- amorphous Si82Hf18 oxynitride with 29% N: ML-r2SCAN with HSE06's shift (remark: a learned potential made the glass; this method failed a lab check) estimated Tauc band gap 4.62 eV
- fluorite ThO₂(110) covered by tetragonal ZnSnP₂(110): ML-r2SCAN+rVV10 with HSE06 band edges valence-band edge of ZnSnP₂ above that of ThO₂ 3.02 eV
- Pnma Ni2Si(101) on I-42d CuInSe2(101): ML-r2SCAN+rVV10 with HSE06 band edges (remark: this method failed a lab check) n-type Schottky barrier height 0.02 eV
- KNb0.75Sb0.25O3/SrSnO3 on YScO3(001): an ML model of a dielectric-dependent hybrid + SOC (remark: this method failed a lab check) valence-band edge of KNb₀.₇₅Sb₀.₂₅O₃ above that of SrSnO₃ 0.41 eV
- monoclinic LuTaO₄(010) covered by trigonal Ge₂Sb₂Te₅(0001): ML-r2SCAN+rVV10 with HSE06 band edges valence-band edge of Ge₂Sb₂Te₅ above that of LuTaO₄ 3.99 eV
- InₓAl₁₋ₓAs (x = 0.75)/Zn₀.₀₆₂₅Mg₀.₉₃₇₅S₀.₇₅Se₀.₂₅ on a (001) InP substrate: ML-HSE06 + SOC (remark: this method failed a lab check) conduction-band edge of Zn₀.₀₆₂₅Mg₀.₉₃₇₅S₀.₇₅Se₀.₂₅ above that of In₀.₇₅Al₀.₂₅As 0.87 eV
- melt-quenched amorphous Ge₄As₄₇Se₄₉ (at.%): ML-r2SCAN (remark: a learned potential made the glass) static dielectric constant 11.3
- Pnma Ni2Si(100) on Pnnm RuP2(010): ML-r2SCAN+rVV10 (remark: this method failed a lab check) separation work 2.92 J/m^2
- amorphous Zr62Al38 oxide: ML-r2SCAN+rVV10 (remark: a learned potential made the glass) dens. 4.78 g/cm³
- K-doped Ni at 400 K: ML-r2SCAN free energy of grain boundary segregation -2.03 eV
- pseudo-orthorhombic CaAl₂Si₂O₈: ML-HSE06 estimated bandgap 6.64 eV
- InₓGa₁₋ₓAs (x = 0.1875)/InₓGa₁₋ₓAs (x = 0.125) on a (001) Al₀.₈₇₅Ga₀.₁₂₅As substrate: ML-HSE06 + SOC (remark: this method failed a lab check) valence-band edge of In₀.₁₈₇₅Ga₀.₈₁₂₅As above that of In₀.₁₂₅Ga₀.₈₇₅As 0.02 eV